Estimates, from a fitted model

For each compound: ML-estimated thermal conductivity κ [W/(m K)]; ML-estimated Young's modulus [GPa]; ML-estimated volume per atom [Å³]; ML-estimated melting point [kelvins]; ML-estimated Hill shear modulus [GPa]
SrZn$_{3}$I$_{8}$ is 0.61, 19, 39, 702, 7.3
Pr2.93Pb0.07Fe5O12 is 4.02, 160, 12.6, 1798, 62
Ir$_{0.4}$Sn$_{0.6}$O$_{2}$ is 22.3, 240, 11.5, 1743, 89
Er$_{5}$I$_{7}$ is 0.88, 36, 35, 1263, 13.8
MgSnP$_{2}$ is 7.8, 74, 25, 1190, 28.4
YbPPd is 6.0, 120, 17.4, 1628, 43.1
Cs$_{3}$Na$_{5}$Mn$_{2}$Be$_{2}$Cl$_{16}$ is 0.69, 24, 26, 731, 9.6
Ca$_{4}$ErAs$_{3}$Se$_{10}$ is 0.76, 50, 26, 1132, 19.8
Mn$_{3}$Si$_{2}$S$_{6}$ is 2.93, 61, 19.9, 1317, 24.7
Cs2NaSiF7 is 0.81, 34, 17.1, 848, 13.6
CeMg2Bi2 is 3.38, 62, 31, 1347, 25.2
Sr$_{0.8}$Ca$_{0.2}$SiO$_{3}$ is 1.94, 120, 13.8, 1775, 49.8
Te3Tl2N4O20 is 1.29, 38, 14.5, 614, 15.1
ZnSnN0.12As1.88 (I-42d) is 3.28, 80, 24, 1037, 33.9
molybdenum dinitride is 56, 460, 9.7, 1893, 186
Ca$_{5}$WO$_{8}$ is 2.77, 150, 13.1, 2209, 61
Rb$_{0.75}$Cs$_{0.25}$I is 1.02, 14, 49, 861, 5.7
Sc$_{4}$Hf$_{3}$S$_{12}$ is 2.19, 80, 21, 1781, 33.8
Ti$_{0.7}$Y$_{0.3}$O$_{1.909}$ is 2.87, 200, 11.5, 2005, 77
AgBTe$_{2}$ is 2.02, 57, 24, 930, 21.2
Ba0.24Cs0.76Fe2Se3 is 1.43, 29, 27, 1191, 11.3
SeH$_{3}$CCl$_{3}$ is 1.43, 12, 17.8, 293, 4.68
EuS2I8H4N is 0.79, 15, 29, 505, 6.0
Ca$_{6}$AlFe$_{3}$N$_{7}$ is 4.10, 130, 15.1, 1596, 47.9
AgSbO$_{2}$ (Fm$\bar{3}$m, No. 225) is 1.31, 45, 16.0, 956, 17.4
Rb$_{2}$Sr$_{2}$Mo$_{2}$O$_{7}$ is 2.29, 100, 16.1, 1458, 39.8
ErPdSb is 2.68, 120, 23, 1776, 47.2
CaBe$_{2}$Sb$_{2}$ is 7.3, 77, 22, 1476, 32.1
CuHf2As3 is 8.7, 140, 18.5, 1687, 56
lanthanum gadolinium oxide is 2.12, 170, 15.5, 2516, 65
CsBiCl2O is 0.499, 24, 29, 806, 9.5
MnTeBi (Pbca, No. 61) is 1.67, 41, 28, 941, 16.0